Estimates from a network trained on simulations for possibly hypothetical materials (not simulated directly)

Calculations on MgCdSi<sub>2</sub>P<sub>4</sub> (P2<sub>1</sub>/m, monoclinic) (300 K) with ML-r2SCAN yield an isotopically pure lattice thermal conductivity of 8.6 W/m-K.